Machine-learning estimates, not calculations

According to ML-r2SCAN+rVV10, P63/mmc Ru(10-10) on Pnma BaCu2Se2(100) (remark: this method failed a lab check: work of separation) has an interfacial work of separation of 2.9 J m-2. According to ML-r2SCAN+rVV10, I4/mmm MoSi2(001) on P6/mmm TaB2(10-12) has an interfacial work of separation of 3.91 J m-2. At the ML-r2SCAN+rVV10 level, cubic Ti2C (111) covered by hexagonal V2AlC (0001) shows an interfacial work of separation of 5.31 J m-2. According to ML-r2SCAN+rVV10, tetragonal InGaP2 (001) [zincblende (100)] covered by trigonal SrGeTeO6 (11-20) has an interfacial work of separation of 1.25 J m-2.